Approximate values from a learned model for real and hypothetical materials (not simulated directly).

| Compound | Symmetry | Case | Theory | Remark | Result |
|---|---|---|---|---|---|
| single-layer zirconium diselenide/AuIn2 (111) | - | - | ML-r²SCAN+rVV10 with HSE06 band edges | this method failed a lab check | n-type Schottky barrier 0.24 eV |
| NiMnY2O6 | P21/c | - | ML-HSE06, on the structure from r²SCAN+U | - | optical dielectric constant ε∞ calculated with HSE06 5.31 |
| BaYTe4 | Pmma | - | ML-DFT-HSE06 | - | estimated energy band gap 0.00 eV |
| niobium (110) on a diamond-type carbon (111) substrate | - | - | ML-r²SCAN+rVV10 | this method failed a lab check | ideal work of separation 2.93 J/m² |
| triclinic AuRu(PO4)2 | P-1 | - | ML-DFT-r2SCAN | - | electronic dielectric constant 5.79 |
| amorphous Zn43Sn30Ga27 oxide | - | - | ML-r²SCAN+rVV10 | a learned potential made the glass | mass density ρm 5.91 g/cm³ |
| orthorhombic Y2PtCuGe4 | Amm2 | - | ML-DFT-r2SCAN | - | formation energy from the elements -0.71 eV atom⁻¹ |
| rhombohedral Ag6VF12 | R-3 | (0001) surface plane | ML-DFT-r2SCAN | - | surface energy σ 0.19 J/m² |
| monoclinic Si4O3S6 | P2_1/m | - | ML-r²SCAN+D4 | - | estimated energy band gap 3.46 eV |
| orthorhombic PuAlFeNi | Pmn2_1 | (010) surface plane | ML-DFT-r2SCAN | - | ΔE_ads(CO) at the r²SCAN level -1.99 eV |
| orthorhombic Zr2Se | Fmm2 | - | ML-DFT-HSE06 | - | estimated energy band gap 0.00 eV |
| triclinic Cu2Hf2O5 | P1 | - | ML-DFT-HSE06 | - | estimated energy band gap 2.52 eV |